amorphous W80Si20 oxide by ML-r²SCAN+rVV10 (remark: a learned potential made the glass) → mass density (ρ) 4.84 g/cm3
Ag$_2$ReI$_6$ (I4/mmm) by ML-r²SCAN+rVV10 → conduction-band effective mass 1.45 m_e
TlCl$_3$ (P6$_3$/mmc) by ML-hybrid DFT (HSE06) → estimated E$_g$ 2.36 eV
HfPd$_3$–GaN(10$\bar{1}$0) interface by ML-r²SCAN with HSE06 band edges (remark: this method failed a lab check) → Φ$_{Bn}$ 0.94 eV
ZrRhGe3 (I4mm), (100) surface by ML-DFT (r2SCAN) → surface energy γ 0.98 J/m^2
Ba6CaZn3Co (P4/mnc) by ML-DFT (r2SCAN) → Drude plasma frequency 2.00 eV
ordered InAs$_{0.75}$P$_{0.25}$ (Pmm2), interstitial hydrogen atom, at the chemical potential limit most favorable to the defect by ML-r²SCAN+rVV10 with HSE06 band edges (remark: further charges may be stable) → E$_{form}$ (E$_F$ at midgap) 1.37 eV
K$_3$Zn$_4$In$_3$Te$_9$S (P$\bar{1}$) by ML-hybrid DFT (HSE06) → estimated E$_g$ 2.13 eV
GaCrSnO$_6$ (P4$_2$nm) by ML-r²SCAN+U → Drude plasma frequency 0.27 eV
MgSO$_3$ (Pnma) by ML-DFT (r2SCAN) → valence-band hole effective mass 3.10 m_e
VSi2Ni3O12 (C2221) by ML-r²SCAN+U and HSE06 → high-frequency dielectric constant ε$_∞$ 5.15
GaPO4 (I-4) by ML-DFT (r2SCAN) → valence-band hole effective mass 8.0 m_e
Ga2O3 (R-3c), Cr on Ga's site by ML-r²SCAN with HSE06 band edges (remark: further charges may be stable) → (0/1-) CTL above the VBM 5.06 eV
NiSb$_2$–GaP(001) interface by ML-DFT (r2SCAN) → energy per unit interface area 0.91 J/m^2
(110) Zr$_3$Zn surface (Pm$\bar{3}$n) by ML-DFT (r2SCAN) → workfunction 3.64 eV
a-(In$_2$O$_3$)$_{0.418}$(GeO$_2$)$_{0.44}$(SiO$_2$)$_{0.142}$ by ML-r²SCAN+rVV10 (remark: a learned potential made the glass) → mass density (ρ) 5.68 g/cm3